ML estimates for materials that may not exist (not simulated directly)

When the GaSb/InAlSb (In content 31.25%) heterojunction on InAs(001) is calculated with ML-HSE06 + spin-orbit coupling (remark: this method failed a lab check), the conduction band step from GaSb to In₀.₃₁₂₅Al₀.₆₈₇₅Sb is 0.38 eV.

When Sr4Ni2In (R-3m) is calculated with ML-DFT (r2SCAN), the predicted band gap E_g is 0.00 eV.